At the ML-r2SCAN meta-GGA level, MoNb$_{19}$Si$_4$ (space group Pmmm) shows an incompressibility of 188 GPa.
At the ML-r2SCAN meta-GGA level, Pt$_3$Sm$_3$Ca$_2$ (space group P6$_3$/mcm) shows an incompressibility of 64 GPa.
According to ML-r2SCAN meta-GGA, Al$_3$Dy$_2$ (space group Fdd2) has an incompressibility of 74 GPa.
At the ML-r2SCAN meta-GGA level, HoPd2Si (space group Pnma) shows an incompressibility of 140 GPa.
According to ML-r2SCAN meta-GGA, GaCr(LaO3)2 (space group R-3) has an incompressibility of 185 GPa.
According to ML-r2SCAN meta-GGA, Ga$_3$Bi$_2$Ac$_3$O$_{12}$ (space group Ia$\bar{3}$d) has an incompressibility of 132 GPa.
At the ML-r²SCAN+D4 level, Nb$_3$Sn$_2$CsO$_{10}$ (space group Pmc2$_1$) shows an incompressibility of 60 GPa.
At the ML-r2SCAN meta-GGA level, Zn$_3$Pt$_4$Ba$_2$Si (space group P$\bar{4}$m2) shows an incompressibility of 92 GPa.